# Values estimated by a neural network for known or invented materials (not simulated directly)

cubic LuRh₂(100) grown on CrB-type NiB(010) by ML-r²SCAN+rVV10 (remark: this method failed a lab check) -> work of separation W_sep 3.51 J/m^2
monoclinic HfZrO₄(001) [ferroelectric hafnia (100)] grown on cubic BN(110) by ML-r²SCAN+rVV10 (remark: this method failed a lab check) -> work of separation W_sep 2.22 J/m^2
cubic Ba₂MgWO₆(111) grown on orthorhombic P(010) by ML-r²SCAN+rVV10 (remark: this method failed a lab check) -> work of separation W_sep 0.45 J/m^2
orthorhombic CaSO₄(100) grown on monoclinic TaON(100) by ML-r²SCAN+rVV10 (remark: this method failed a lab check) -> work of separation W_sep 0.84 J/m^2
C2/c CaGa4O7(100) on Cmcm LaRh(010) by ML-r²SCAN+rVV10 (remark: this method failed a lab check) -> work of separation W_sep 2.52 J/m^2
tetragonal TaO₂(100) grown on scheelite-type SrZnF₄(001) by ML-r²SCAN+rVV10 (remark: this method failed a lab check) -> work of separation W_sep 1.57 J/m^2
rhombohedral Bi₄Se₃(0001) grown on hexagonal MoTe₂(0001) by ML-r²SCAN+rVV10 (remark: this method failed a lab check) -> work of separation W_sep 0.31 J/m^2
Fm-3m LaTe(100) on Pm-3m VRh3(110), fit 3 by ML-r²SCAN+rVV10 (remark: this method failed a lab check) -> work of separation W_sep 2.65 J/m^2
tetragonal TaP(001) grown on cubic BaO(100) by ML-r²SCAN+rVV10 (remark: this method failed a lab check) -> work of separation W_sep 1.69 J/m^2
fcc Rh(110) grown on cubic LaP(100) by ML-r²SCAN+rVV10 (remark: this method failed a lab check) -> work of separation W_sep 3.29 J/m^2
tetragonal MnAl(001) grown on rhombohedral NaBiO₃(0001) by ML-r²SCAN+rVV10 (remark: this method failed a lab check) -> work of separation W_sep 4.97 J/m^2
cubic BaF₂(110) grown on cubic InSb(111)A by ML-r²SCAN+rVV10 (remark: this method failed a lab check) -> work of separation W_sep 0.46 J/m^2
tetragonal Pd₄Se(001) grown on orthorhombic Zr₂Se(010) by ML-r²SCAN+rVV10 (remark: this method failed a lab check) -> work of separation W_sep 4.22 J/m^2
cubic Mo₃Ge(100) grown on tetragonal Ta₂Ni(101) by ML-r²SCAN+rVV10 (remark: this method failed a lab check) -> work of separation W_sep 5.32 J/m^2
cubic TbHg(110) grown on cubic GaN(110), coincidence cell 2 by ML-r²SCAN+rVV10 (remark: this method failed a lab check) -> work of separation W_sep 2.30 J/m^2
Pm-3m YB6(110) on Fm-3m TaN(100) by ML-r²SCAN+rVV10 (remark: this method failed a lab check) -> work of separation W_sep 2.56 J/m^2
monoclinic Al₂O₃(100) grown on rhombohedral TlBiTe₂(101̄4) by ML-r²SCAN+rVV10 (remark: this method failed a lab check) -> work of separation W_sep 0.35 J/m^2
P21/c Ag2SiS3(10-1) on Fm-3m Cu(100), fit 3 by ML-r²SCAN+rVV10 (remark: this method failed a lab check) -> work of separation W_sep 1.42 J/m^2
β-WP₂(111) grown on tetragonal SnO₂(100) by ML-r²SCAN+rVV10 (remark: this method failed a lab check) -> work of separation W_sep 1.73 J/m^2
orthorhombic Ba₂ZnBi₂(010) grown on half-Heusler DyNiSb(110) by ML-r²SCAN+rVV10 (remark: this method failed a lab check) -> work of separation W_sep 1.05 J/m^2
fcc Au(100) grown on orthorhombic GeSe(100) by ML-r²SCAN+rVV10 (remark: this method failed a lab check) -> work of separation W_sep 1.01 J/m^2
L21 Co₂FeAl(100) grown on cubic Cu₃TaSe₄(110) by ML-r²SCAN+rVV10 (remark: this method failed a lab check) -> work of separation W_sep 1.78 J/m^2
cubic CoSi(111) grown on α-BiNbO₄(100) by ML-r²SCAN+rVV10 (remark: this method failed a lab check) -> work of separation W_sep 1.78 J/m^2
fcc Cu(110) grown on orthorhombic BaTiO₃(100) by ML-r²SCAN+rVV10 (remark: this method failed a lab check) -> work of separation W_sep 1.46 J/m^2